Please note that all values here are machine-learned estimates of the indicated method's results, not actual calculations or measurements. Some random noise has been added.

Next is the Ni(001)/Ga2O3(010) (β-gallia structure) interface with 6.5e14 atoms/cm² of N (remark: this method failed a lab check: a work of adhesion's change between two substrates), where estimated r2SCAN+rVV10 puts the work of adhesion (energy per area to part the interface into relaxed surfaces, leaving the impurity where the energy is lower) at about 1.4 J/m2.
If estimated r2SCAN is used for a film of Al(111) on MgB-ended MgB2(10-14) (aluminium diboride structure) with an amount of F equivalent to 2/3 ML at the interface (remark: not checked against measurements), the resulting relaxed film-substrate work of separation is about 0.59 J/m2.
Note that the estimated r2SCAN impurity-modified work of separation for the Ag(111)/spinel-type MgAl2O4(001) junction incorporating Cl at a coverage of 2/3 ML (remark: not checked against measurements) is about 0.3 J/m2.
At the estimated r2SCAN+rVV10 level, the relaxed work of separation for the Au(111)-on-rock salt-type SrO(001) interface carrying 10.6 atoms/nm² of Zr (remark: this method failed a lab check: a work of adhesion's change between two substrates) is 1.9 J/m².
For the relaxed work of adhesion for the Rh(111)/VN(001) (rock salt structure) junction incorporating Al at 4.3 atoms per nm² (remark: this method has passed no lab check, and failed one on pairs that react), the estimated r2SCAN+rVV10 value is 2.5 J/m2.
Note on Ru(0001) bonded to BaSO4(100) (baryte structure) with N impurities at 8.4e14 cm⁻² in between (remark: this method failed a lab check: a work of adhesion's change between two substrates): work of separation after relaxation with estimated r2SCAN+rVV10 is about 0.5 J/m2.
We report the estimated r2SCAN+rVV10 film-substrate work of separation (including relaxation, with the impurity remaining on the surface where it is more stable) for the Ir(001)-on-LiTaO3(10-10) (lithium niobate structure) interface carrying 12.1 O atoms per square nanometre (remark: this method failed a lab check: a work of adhesion's change between two substrates) as about 0.6 J/m².
The work of separation after relaxation for baddeleyite-type ZrO2(-111) covered first with P at a coverage of 3/4 ML and then with Ir(111) (remark: this method failed a lab check: a work of adhesion's change between two substrates), according to estimated r2SCAN+rVV10, is about 0.8 J/m².
For reference, the estimated r2SCAN+rVV10 work of separation after relaxation for the Ir(111)-on-Pt-ended delafossite-type PtCoO2(0001) interface carrying S at 0.86 monolayer coverage (remark: this method has passed no lab check, and failed one on pairs that react) is 2.2 J/m2.
The estimated r2SCAN+rVV10 value of the relaxed work of separation (impurity left on the energetically preferred surface) for SrO(001) (rock salt structure) covered first with an amount of B equivalent to 0.88 ML and then with Ag(001) (remark: this method failed a lab check: a work of adhesion's change between two substrates) is 1.4 J/m².
Applied to the Cr(110)/C-ended WC(0001) (tungsten carbide structure) boundary decorated with 1.2e15 atoms/cm² of Si (remark: not checked against measurements), estimated r2SCAN gives the relaxed separation work as 4.24 J/m².
For the Na(110)/B-ended TiB2(0001) (aluminium diboride structure) stack with a sheet density of 1.3e15 Al atoms per cm² between the layers (remark: not checked against measurements), we find the estimated r2SCAN work of separation (relaxed separated slabs minus the joined interface, per unit area, with the impurity on its preferred side) to be about 0.9 J/m2.
